Estimates for ideal, clean interfaces

HfSi2(001)/Th(100) interface
functional: ML-r2SCAN+rVV10
work of separation: 2.8 J m⁻²